Surrogate-model predictions for real and hypothetical materials (not first-principles results).

Within ML-HSE06 + spin-orbit coupling, the Sn0.125Ge0.875/Si0.46875Ge0.40625Sn0.125 heterojunction, (001) orientation, at the in-plane lattice constant of Ge (remark: this method failed a lab check) is found to have a conduction band offset (Si0.46875Ge0.40625Sn0.125 relative to Ge0.875Sn0.125) of -0.04 eV. Within ML-HSE06 + spin-orbit coupling, In0.1875Ga0.8125P/In0.8125Al0.1875As on In0.5Al0.5As(001) (remark: this method failed a lab check) is found to have a conduction band offset (In0.8125Al0.1875As relative to In0.1875Ga0.8125P) of -0.37 eV. the ZnTe0.25S0.75/GaP heterojunction, (001) orientation, at the in-plane lattice constant of Si was studied in ML-HSE06 + spin-orbit coupling (remark: this method failed a lab check), where its conduction band offset (GaP relative to ZnS0.75Te0.25) equals 0.05 eV. Within ML-HSE06 + spin-orbit coupling, Hg0.25Cd0.75S0.0625Te0.9375/Cd0.9375Mg0.0625Te on CdTe(001) (remark: this method failed a lab check) is found to have a conduction band offset (Cd0.9375Mg0.0625Te relative to Hg0.25Cd0.75S0.0625Te0.9375) of 0.47 eV.